Machine-learning estimates for possibly hypothetical materials (not simulated directly).

ML-r2SCAN run on yttrium tantalate [I4_1/a] (remark: without LO-TO splitting) finished: top optical phonon = 814 cm⁻¹